These calculated values have been blurred a little, so none is exact

With approximate HSE, we obtain for C on O's site next to Ti on Hf's site in monoclinic HfO2 (P21/c) a binding energy (positive if they attract) (C_O(-2) + Ti_Hf(0) → C_O–Ti_Hf(-2)) of 0.78 eV.